Machine-learning estimates, not calculations

estimated r2SCAN predicts that O(Si) diffusing via V(Si) in the -2 charge state in 3C-SiC has a migration barrier of 5.44 eV.